At the ML-HSE06 + SOC level, the InAs/In$_{0.125}$Al$_{0.4375}$Ga$_{0.4375}$Sb heterojunction (substrate: Al$_{0.8125}$Ga$_{0.1875}$Sb(001)) (remark: this method failed a lab check) shows a band offset VBM(InAs) − VBM(In$_{0.125}$Al$_{0.4375}$Ga$_{0.4375}$Sb) of -0.4 eV. According to ML-HSE06 + SOC, the InAlAs (In content 56.25%)/AlAs heterojunction (substrate: GaAs(001)) (remark: this method failed a lab check) has a band offset VBM(In$_{0.5625}$Al$_{0.4375}$As) − VBM(AlAs) of 0.5 eV. At the ML-HSE06 + SOC level, AlAs0.6875Sb0.3125/GaAs0.625Sb0.375 on InAs(001) (remark: this method failed a lab check) shows a band offset VBM(AlAs$_{0.6875}$Sb$_{0.3125}$) − VBM(GaAs$_{0.625}$Sb$_{0.375}$) of -0.5 eV. At the ML-HSE06 + SOC level, In0.5Al0.5As/In0.4375Ga0.5625As0.0625Sb0.9375 on InP(001) (remark: this method failed a lab check) shows a band offset VBM(In$_{0.5}$Al$_{0.5}$As) − VBM(In$_{0.4375}$Ga$_{0.5625}$As$_{0.0625}$Sb$_{0.9375}$) of -1.3 eV.